Properties predicted by machine learning for known or invented materials.

CsHgAlSe3 [P21/c] was studied in ML-r2SCAN + SOC, where its spin splitting of the conduction band equals 0.0 meV.

Within ML-r2SCAN + SOC, CaTeO3 [P21/c] is found to have a spin splitting of the conduction band of 0.0 meV.

Within ML-r2SCAN + SOC, MgAgAsO4 [Cmcm] is found to have a spin splitting of the conduction band of 0.0 meV.

Ac3V5Co2O20 [P4/nbm, tetragonal] was studied in ML-r2SCAN + SOC, where its spin splitting of the conduction band equals 0.0 meV.

Within ML-r2SCAN + SOC, TlAc(SO4)2 [C2/m] is found to have a spin splitting of the conduction band of 0.0 meV.

Ra2RhAsO6 [P63/mmc] was studied in ML-r2SCAN + SOC, where its spin splitting of the conduction band equals 0.0 meV.

Within ML-r2SCAN + SOC, CsKS [Pnma, orthorhombic] is found to have a spin splitting of the conduction band of 0.0 meV.

Within ML-r2SCAN + SOC, RbGaO2 [Pbca, orthorhombic] is found to have a spin splitting of the conduction band of 0.0 meV.

Hg3AsSe4Cl [P63mc, hexagonal] was studied in ML-r2SCAN + SOC, where its spin splitting of the conduction band equals 0.4 meV.

hafnium tungstate [P-3m1, trigonal] was studied in ML-r2SCAN + SOC, where its spin splitting of the conduction band equals 0.0 meV.

Within ML-r2SCAN + SOC, LiRa2P5O15 [Pc, monoclinic] is found to have a spin splitting of the conduction band of 0.0 meV.

Within ML-r2SCAN + SOC, Sb4O4BrF3 [Pm, monoclinic] is found to have a spin splitting of the conduction band of 21.5 meV.

Na12UN6 [R-3] was studied in ML-r2SCAN + SOC, where its spin splitting of the conduction band equals 0.0 meV.

Within ML-r2SCAN + SOC, MgBe2GaTe4 [C2/m] is found to have a spin splitting of the conduction band of 0.0 meV.

K2Na2Ga4BiCl19 [R-3, rhombohedral] was studied in ML-r2SCAN + SOC, where its spin splitting of the conduction band equals 0.0 meV.

CsLa2I7 [Cmmm, orthorhombic] was studied in ML-r2SCAN + SOC, where its spin splitting of the conduction band equals 0.0 meV.

Within ML-r2SCAN + SOC, Gd12Fe3SbCl4O19 [P-1, triclinic] is found to have a spin splitting of the conduction band of 0.0 meV.

Within ML-r2SCAN + SOC, K3BrCl2 [P-3m1] is found to have a spin splitting of the conduction band of 0.0 meV.

Within ML-r2SCAN + SOC, ZnGaBO4 [P-4m2, tetragonal] is found to have a spin splitting of the conduction band of 0.0 meV.

TlNa6SbO6 [C2] was studied in ML-r2SCAN + SOC, where its spin splitting of the conduction band equals 8.2 meV.

Fr3OH [Pnma, orthorhombic] was studied in ML-r2SCAN + SOC, where its spin splitting of the conduction band equals 0.0 meV.

CaHgGeSe4 [Ama2, orthorhombic] was studied in ML-r2SCAN + SOC, where its spin splitting of the conduction band equals 0.1 meV.

S18H4F10N2O [P1, triclinic] was studied in ML-r2SCAN + SOC, where its spin splitting of the conduction band equals 0.0 meV.

In7S10 [R32, rhombohedral] was studied in ML-r2SCAN + SOC, where its spin splitting of the conduction band equals 0.0 meV.